{"compound": "Sn₂MgSr₃", "space_group": "Ibam", "system": "absolute temperature 300 K", "method": "ML-DFT-r2SCAN", "lattice thermal diffusivity [mm²/s]": 1.3}
{"compound": "MnK₂As", "space_group": "Cmcm", "system": "absolute temperature 300 K", "method": "ML-DFT-r2SCAN", "lattice thermal diffusivity [mm²/s]": 1.1}
{"compound": "Pa₆Na₂K₂O₁₇", "space_group": "P-1", "system": "absolute temperature 300 K", "method": "ML-DFT-r2SCAN", "lattice thermal diffusivity [mm²/s]": 0.8}
{"compound": "Pt₃V₄Sr₇O₂₂", "space_group": "I4/mmm", "system": "absolute temperature 300 K", "method": "ML-DFT-r2SCAN", "lattice thermal diffusivity [mm²/s]": 1.0}
{"compound": "TaMg3O2(SeO3)2I", "space_group": "Pmmn", "system": "at 300 K", "method": "ML-r2SCAN+rVV10", "lattice thermal diffusivity [mm²/s]": 1.4}
{"compound": "zinc hexafluoroantimonate (ZnSb₂F₁₂)", "space_group": "P4₂/m", "system": "absolute temperature 300 K", "method": "ML-r2SCAN+rVV10", "lattice thermal diffusivity [mm²/s]": 0.6}
{"compound": "KCs₂P", "space_group": "P6₃/mmc", "system": "absolute temperature 300 K", "method": "ML-r2SCAN+rVV10", "lattice thermal diffusivity [mm²/s]": 0.7}
{"compound": "Ge₂VO₆", "space_group": "C2/c", "system": "absolute temperature 300 K", "method": "ML-r2SCAN+U", "lattice thermal diffusivity [mm²/s]": 1.6}